Surrogate-model predictions

ML-estimated DFT-HSE06 predicts that Hf on Al's site next to interstitial Mn in wurtzite AlN (P63mc) has a binding energy (positive if they attract) (Hf_Al(+1) + Mn_i(+3) → Hf_Al–Mn_i(+4)) of -1.49 eV.
surrogate DFT-HSE06 gives a complex of carbon incorporated on the aluminum sublattice and sodium incorporated on the aluminum sublattice in α-Al2O3 a binding energy (positive if they attract) (Fermi level at mid-gap) of 1.74 eV.
estimated DFT-HSE06 gives a complex of arsenic incorporated on the nitrogen sublattice and fluorine at an interstitial site in wurtzite GaN (remark: shallow levels aren't counted) a transition level below conduction band (+3/+2) of 2.94 eV.
ML-estimated DFT-r2SCAN gives silicon hopping between interstitial positions in Ga2O3 (gallium oxide) (C2/m, monoclinic) (β-phase, 2+ charge state) a migration barrier of 1.03 eV.
surrogate DFT-HSE06 gives a complex of chlorine incorporated on the oxygen sublattice and nickel at an interstitial site in m-ZrO2 (remark: shallow levels aren't counted) a transition level above valence band (+2/+1) of 2.92 eV.
ML-estimated DFT-HSE06 gives Y on C's site next to interstitial N in 3C-SiC (F-43m) a binding energy (positive if they attract) (Y_C(+1) + N_i(0) → Y_C–N_i(+1)) of 1.71 eV.
ML-DFT-HSE06 gives a complex of tantalum incorporated on the tin sublattice and nitrogen at an interstitial site in alpha-SnO a binding energy (positive if they attract) (Fermi level at mid-gap) of 0.75 eV.
ML-predicted DFT-HSE06 gives a complex of substitutional oxygen and substitutional tin in diamond-cubic Ge a binding energy (positive if they attract) (Fermi level at mid-gap) of 0.65 eV.
ML-predicted DFT-HSE06 predicts that a complex of substitutional zinc and nitrogen at an interstitial site in c-Si has a binding energy (positive if they attract) (Zn_Si(-1) + N_i(0) → Zn_Si–N_i(-1)) of 1.57 eV.
ML-predicted DFT-HSE06 predicts that a complex of arsenic incorporated on the oxygen sublattice and carbon at an interstitial site in sinoite (Si2N2O) has a binding energy (positive if they attract) (As_O(0) + C_i(+1) → As_O–C_i(+1)) of 2.05 eV.
estimated DFT-HSE06 gives Sc on Hf's site next to interstitial N in monoclinic HfO2 (P21/c) (remark: shallow levels aren't counted) a transition level above valence band (0/-2) of 2.9 eV.
surrogate DFT-HSE06 predicts that a complex of gallium incorporated on the lanthanum sublattice and hafnium incorporated on the lanthanum sublattice in A-La2O3 has a binding energy (positive if they attract) (Ga_La(-2) + Hf_La(-1) → Ga_La–Hf_La(-3)) of 0.3 eV.